# Values estimated by a neural network for known or invented materials (not first-principles results)

Formula & Symmetry & System & Theory & Remark & Result \\
\hline
AlAs/In0.1875Ga0.8125As0.625P0.375 on GaAs(001) & - & - & ML-HSE06+SOC & this method failed a lab check & E$_c$(second layer) - E$_c$(first layer) -0.08 eV \\
monoclinic BiIn$_2$ScSe$_6$ (011) surface & P2$_1$/m & from the bulk band edges & ML-r²SCAN+rVV10 & - & ionization potential (IP) 5.50 eV \\
hexagonal Rb$_2$CdZnP$_2$ & P-6m2 & - & ML-HSE06 & - & estimated E$_{gap}$ 1.00 eV \\
TlAg2AsS4 & I222 & - & ML-HSEsol & - & high-frequency dielectric constant 6.53 \\